Predictions of a model fitted to DFT for real and hypothetical materials (not calculations)

When hexagonal Tb4InC2As [P-6m2, #187] is calculated with ML-DFT (r2SCAN), the intensity reflection coefficient at 450 nm is 35.6 %.
We ran ML-DFT (r2SCAN) on tetragonal LaCu12Be [I4cm, #108] and found that its intensity reflection coefficient at 450 nm is 55.6 %.
When La3GdErC [P42/mcm] is calculated with ML-DFT (r2SCAN), the intensity reflection coefficient at 450 nm is 51.4 %.
We ran ML-DFT (r2SCAN) on cubic Ca3ThAl9Ru3 [P-43m, #215] and found that its intensity reflection coefficient at 450 nm is 49.5 %.
When rhombohedral YHf6Zn4 [R-3m, #166] is calculated with ML-DFT (r2SCAN), the intensity reflection coefficient at 450 nm is 53.4 %.
When rhombohedral CaLa2Pt9 [R-3m, #166] is calculated with ML-DFT (r2SCAN), the intensity reflection coefficient at 450 nm is 52.9 %.
We ran ML-DFT (r2SCAN) on hexagonal HfCu2Zn [P6_3/mmc, #194] and found that its intensity reflection coefficient at 450 nm is 47.4 %.
When tetragonal ZnNiRh4Al2 [P4/mmm, #123] is calculated with ML-DFT (r2SCAN), the intensity reflection coefficient at 450 nm is 57.0 %.
We ran ML-DFT (r2SCAN) on orthorhombic CeRu4Zn3 [Pmmm, #47] and found that its intensity reflection coefficient at 450 nm is 56.8 %.
We ran ML-DFT (r2SCAN) on orthorhombic Sr3YIn10Si4Ni4 [Pmmm, #47] and found that its intensity reflection coefficient at 450 nm is 55.5 %.
We ran ML-r2SCAN+rVV10 on monoclinic Y4PAsTe2 [P2/m, #10] and found that its intensity reflection coefficient at 450 nm is 29.1 %.
We ran ML-DFT (r2SCAN) on pyrochlore In2Ir2O7 and found that its intensity reflection coefficient at 450 nm is 18.1 %.